Estimated by a model fitted to DFT

surrogate r²SCAN+rVV10 gives PdCoO2(01-15) (R-3m) on Gd3GaO6(110) (Cmc21) (remark: this method failed a lab check: work of separation) an ideal work of separation of 2 J m-2.

surrogate r²SCAN+rVV10 gives Pt3Si(10-1) (C2/m) on LiBr(110) (Fm-3m) (remark: this method failed a lab check: work of separation) an ideal work of separation of 0.7 J m-2.

surrogate r²SCAN+rVV10 predicts that Co3O4(111) (Fd-3m) on Li2O(111) (Fm-3m) has an ideal work of separation of 1.8 J m-2.

surrogate r²SCAN+rVV10 predicts that NbAs(103) (I41md) on Ti6Ge5(010) (Ibam) has an ideal work of separation of 2.6 J m-2.

surrogate r²SCAN+rVV10 gives IrSi(011) (Pnma) on SrBr2(110) (P4/n) (remark: this method failed a lab check: work of separation) an ideal work of separation of 0.6 J m-2.

surrogate r²SCAN+rVV10 predicts that I4/mmm Mn2Au(110) on R-3m KYS2(0001) (remark: this method failed a lab check: work of separation) has an ideal work of separation of 0.2 J m-2.

surrogate r²SCAN+rVV10 gives Cu(001) on a TaN(11−20) (ε-TaN structure) substrate (remark: this method has passed no lab check, and failed one on pairs that react) an ideal work of separation of 2.1 J m-2.

surrogate r²SCAN+rVV10 gives Cu3Au(111) on Sr-ended SrMoO3(001) (cubic perovskite structure) (remark: this method has passed no lab check, and failed one on pairs that react) an ideal work of separation of 1.3 J m-2.

surrogate r²SCAN+rVV10 predicts that In(101) on a BN(110) (zinc blende structure) substrate (remark: this method failed its lab check) has an ideal work of separation of 0.6 J m-2.

surrogate r²SCAN+rVV10 predicts that P4/mbm V3B2(100) on I4/mmm XeF2(101) (remark: this method failed a lab check: work of separation) has an ideal work of separation of 4.7 J m-2.

surrogate r²SCAN+rVV10 gives Fm-3m Cu(111) on Pnma ZrPtGe(001) an ideal work of separation of 3.1 J m-2.

surrogate r²SCAN+rVV10 predicts that P-6m2 TaN(10-10) on I4/mmm Ba4As2O(101) (remark: this method failed a lab check: work of separation) has an ideal work of separation of 0.8 J m-2.

surrogate r²SCAN+rVV10 gives P6422 TaSi2(10-11) on P-6m2 MoC(10-10) an ideal work of separation of 4.4 J m-2.

surrogate r²SCAN+rVV10 predicts that YCu5(0001) (P6/mmm) on Os(0001) (P63/mmc) has an ideal work of separation of 4.4 J m-2.

surrogate r²SCAN+rVV10 gives K(110) (Im-3m) on RbErO2(10-14) (R-3m) (remark: this method failed a lab check: work of separation) an ideal work of separation of 0.3 J m-2.

surrogate r²SCAN+rVV10 predicts that ZrN(100) (Fm-3m) on BaSiO3(001) (P212121) (remark: this method failed a lab check: work of separation) has an ideal work of separation of 0.9 J m-2.